## Be2HfSiAs4 (I-4), (210) surface
ML-r2SCAN results
surface energy γ: 0.79 J m⁻²

## film of CdPt on amorphous Al2O3
ML-r2SCAN results
remark: a learned potential made the glass
unrelaxed W_sep: 1.07 J m⁻²

## a-Se-Te-Ge (16 at.% Te and 14 at.% Ge, balance Se)
ML-r2SCAN+rVV10 results
remark: a learned potential made the glass
energy of formation ΔE_f: -0.03 eV atom⁻¹

## ScTc (Imma)
ML-r2SCAN results
ρ(300 K): 31.1 μΩ·cm

## orthorhombic LiSr3NbO6 (Fmm2, No. 42), Li self-interstitial, in the growth that favours it most
ML-r2SCAN with HSE06 band edges results
remark: further charges may be stable
formation energy ΔE_f with the Fermi level at the center of the bandgap: -0.43 eV

## a-Si-Mo-O (10 at.% Mo and 7 at.% O, balance Si, 2.291 g/cm3)
ML-r2SCAN+rVV10 results
remark: a learned potential made the glass
modulus of elasticity in tension: 117 GPa

## LiI(100) on top of Ba2CaWO6(001)
ML-r2SCAN+rVV10 results
remark: this method failed a lab check
W_sep: 0.85 J m⁻²

## α-zirconium tungstate, H at an interstitial site
ML-HSE06 results
remark: further charges may be stable
(-/0) defect level above the top of the valence band: 4.58 eV